{"compound": "Tb3CuBi2SbPt2", "space_group": "P1", "system": "Pb_{Bi} defect", "method": "ML-hybrid DFT (HSE06)", "remark": "further charges may be stable; 4f levels left out", "transition level ε(0/-) measured from the VBM [eV]": 0.00}
{"compound": "a-TiO2-Nb2O5-Ta2O5 (27.3 mol% Nb2O5 and 2.6 mol% Ta2O5, balance TiO2)", "method": "ML-r2SCAN+rVV10", "remark": "a learned potential made the glass", "E_form [eV/atom]": -3.08}
{"compound": "PrNiIn4", "space_group": "Cmcm", "system": "(131) surface plane", "method": "ML-DFT (r2SCAN)", "electron work function [eV]": 4.02}
{"compound": "InBi3O6", "space_group": "Cm", "system": "Bi and In on each other's sites, charge: 0", "method": "ML-DFT (r2SCAN)", "formation energy of a close antisite pair [eV]": 0.72}
{"compound": "Dy3LuSc6S12", "space_group": "I-4", "method": "ML-hybrid DFT (HSE06)", "remark": "4f levels left out", "estimated Eg [eV]": 0.00}
{"compound": "amorphous Si54W38H8 at 2.071 g/cm³", "method": "ML-r2SCAN+rVV10", "remark": "a learned potential made the glass", "E_form [eV/atom]": 0.27}
{"compound": "a-Ag52Si48", "method": "ML-r2SCAN+rVV10", "remark": "a learned potential made the glass", "Young's modulus E [GPa]": 70}
{"compound": "Fe3AsS4", "space_group": "P-43m", "method": "ML-hybrid DFT (HSE06)", "remark": "without LO-TO splitting", "maximum zone-center phonon frequency (no LO-TO splitting) [cm^-1]": 361}